Surrogate-model predictions

estimated HSE06 run on zinc-blende ZnTe, As_int, q = +1 finished: long-range migration barrier = 0.52 eV
ML-estimated r2SCAN run on 4H-SiC, Y in interstitial configuration carrying total charge +3 finished: activation energy for migration = 2.64 eV
ML-predicted r2SCAN run on ZnS (F-43m), Br_S–V_S complex with charge +1, zinc-blende finished: long-range migration barrier = 2.55 eV
ML-estimated r2SCAN run on Ga2O3, Ga-site Re with an adjacent Ga vacancy carrying total charge -2, β-phase finished: migration enthalpy = 2.76 eV
estimated HSE06 run on ZrO2 (P42/nmc), lanthanum migration by the interstitial mechanism, tetragonal, charge +3 finished: activation energy for migration = 2.35 eV
ML-estimated r2SCAN run on Si3N4 (P63/m), As on N moving with a neighbouring V_N in charge state -1, β-phase finished: migration barrier = 4.89 eV
ML-estimated r2SCAN run on quartz-type GeO2, interstitial C with charge +2 finished: migration enthalpy = 1.38 eV
surrogate HSE06 run on α-Al2O3, interstitial Cd atom [+2] finished: diffusion barrier = 2.17 eV
ML-estimated HSE06 run on Cu2O, Co interstitial carrying total charge +2, cuprite finished: long-range migration barrier = 0.56 eV
estimated r2SCAN run on TiO2, Y(i), q = +3, anatase finished: migration barrier = 1.21 eV
estimated HSE06 run on In2O3, H on interstitial sites in the +1 charge state, bixbyite finished: migration barrier = 0.99 eV
ML-r2SCAN run on MgO (Fm-3m), -3 state of vacancy-assisted Ag on Mg sites (with V_Mg), rock-salt finished: diffusion barrier = 1.95 eV
ML-estimated r2SCAN run on NiSi (Pnma), vacancy-mediated Bi_Ni (V_Ni partner), orthorhombic finished: rate-limiting migration barrier = 2.51 eV
surrogate r2SCAN run on C (Fd-3m), interstitial Ag atoms with charge 0, diamond-cubic finished: migration barrier = 3.64 eV
ML-HSE06 run on Y2O3, interstitially diffusing Hf with charge +4, bixbyite finished: migration barrier = 2.06 eV
ML-predicted HSE06 run on zinc-blende ZnSe, 0 state of Ge_Zn–V_Zn pair finished: migration enthalpy = 1.81 eV
ML-predicted r2SCAN run on MoS2, W(i), q = 0, bulk 2H finished: migration energy = 1.44 eV
surrogate r2SCAN run on ZrSiO4 (I41/amd), indium migration by the interstitial mechanism, zircon-type, charge +1 finished: energy barrier for diffusion (excluding formation) = 0.19 eV
ML-estimated HSE06 run on Sc2O3, Fe_int [+2], bixbyite finished: hopping barrier for long-range diffusion = 1.46 eV
ML-predicted HSE06 run on germanium, Ge-site K with an adjacent Ge vacancy in the +1 charge state finished: hopping barrier for long-range diffusion = 1.94 eV
ML-r2SCAN run on fcc Pt, N on Pt moving with a neighbouring V_Pt finished: diffusion barrier = 0.82 eV
ML-estimated HSE06 run on cubic BN, interstitial Nb atom in the 0 charge state finished: migration barrier = 2.21 eV
ML-estimated HSE06 run on YOF, Si_i with charge 0, rhombohedral finished: migration barrier = 1.71 eV
ML-r2SCAN run on silicon, Si-site F with an adjacent Si vacancy carrying total charge +1 finished: migration barrier = 2.8 eV